crystal; space group; system; method; result
trigonal RbCdZn2(BO3)2F(11-20) surface; P-31c, trigonal; from the bulk band edges; ML-HSE06; E_vac − E_VBM 7.74 eV
monoclinic Sc11EuAl12N24(12-1) surface; Pm, monoclinic; -; ML-r2SCAN; surface formation energy 1.79 J/m2